Machine-learning estimates for real and hypothetical materials (not first-principles results):

ML-r2SCAN meta-GGA run on Ag1 Cu4 Zn5 in No. 123 finished: shear modulus G = 36.2 GPa
ML-r2SCAN+rVV10 run on MgAs4 (103)/TaBO4 (110) interface (remark: this method failed a lab check) finished: work of separation = 0.64 J m⁻²
ML-HSE06 hybrid DFT run on BeF2 in Pbcn, (010) surface, from the bulk band edges finished: E_vac − E_VBM = 11.40 eV
ML-RPBE run on Ag2 Nb1 in No. 71, (1 1 0)-oriented surface finished: DFT-RPBE adsorption energy E_ads of H = -0.42 eV
ML-r2SCAN with HSE06 band edges run on YB12 on AlGaN2(0001) (remark: this method failed a lab check) finished: n-type barrier height = 1.60 eV
ML-r2SCAN meta-GGA run on P6 Sc5 Ti1 in No. 12 finished: plasma frequency ωp = 3.39 eV
ML-r2SCAN with hybrid band edges run on La0.7Zr0.3O1.41P0.16/GaN interface (remark: a learned potential made the glass; this method failed a lab check) finished: CBO (insulator relative to the semiconductor) = 1.69 eV
ML-HSE06+SOC run on In0.875Ga0.125As/Al0.9375Ga0.0625Sb on AlAs0.375Sb0.625(001) (remark: this method failed a lab check) finished: conduction-band edge of the second layer above that of the first layer = 1.19 eV
ML-r2SCAN+rVV10 run on amorphous B-Mg-Si-O (cation ratio B:Mg:Si = 51:40:9) (remark: a learned potential made the glass) finished: formation energy E_f = -2.76 eV/atom
ML-r2SCAN+U run on Al1 Ir1 O8 V2 in No. 12 finished: E_f = -2.24 eV/atom
ML-r2SCAN with HSE06 band edges run on NdVO4 in P3, V on Nd's site, in the growth that favours it most (remark: further charges may be stable) finished: ΔHf (EF = E_VBM + Eg/2) = 1.80 eV
ML-r2SCAN+rVV10 with HSE06 band edges run on P-3m1 Sb2Te(0001) on C2/c Ta2O5(100) (remark: this method failed a lab check) finished: n-type barrier height = 0.49 eV
ML-r2SCAN meta-GGA run on Pt in Fm-3m, dilute Sc solute finished: solution energy referenced to the solute's elemental chemical potential = -4.37 eV
ML-r2SCAN+rVV10 with HSE06 band edges run on Ir (111) on YPO4 (100) finished: n-type barrier height = 4.24 eV
ML-r2SCAN+rVV10 run on cubic CdS (110)/Sb2Te3 (0001) interface (remark: this method failed a lab check) finished: work of separation = 0.29 J m⁻²
ML-HSE06 hybrid DFT run on As1 Ba2 Be1 P1 in No. 59 finished: estimated bandgap = 0.75 eV
ML-DD-RSH-CAM run on O4 Sb1 Y1 in No. 15, native Sb interstitial (remark: further charges may be stable) finished: charge-state transition level (+/0) referenced to the VBM = 5.12 eV
ML-RPBE run on Co1 Fe14 Ge1 in No. 65, (0 0 1)-oriented surface finished: RPBE Ead(CH3) = 0.53 eV
ML-DD-RSH-CAM run on As1 Nb1 O5 in No. 85, W dopant on a Nb site (remark: further charges may be stable) finished: charge-state transition level (0/−) referenced to the VBM = 4.94 eV
ML-r2SCAN meta-GGA run on In1 Pt5 Si1 in No. 123 finished: electron-phonon resistivity at 300 K = 15.3 micro-ohm cm
ML-r2SCAN+rVV10 with HSE06 band edges run on CoF2 (100)/Ge (110) interface finished: valence-band edge of the film above that of the substrate = -2.93 eV
ML-r2SCAN+rVV10 with HSE06 band edges run on Amm2 KNbO3(010) on Cmcm InPO4(010) finished: valence-band edge of the film above that of the substrate = 0.47 eV
ML-DFT (PBEsol) run on CrTa11N12 in R32, (10-10) surface finished: vacuum work function = 4.69 eV
ML-r2SCAN+rVV10 run on amorphous B-Ti-Y-O (cation ratio B:Ti:Y = 72:20:8) (remark: a learned potential made the glass) finished: modulus of elasticity = 57 GPa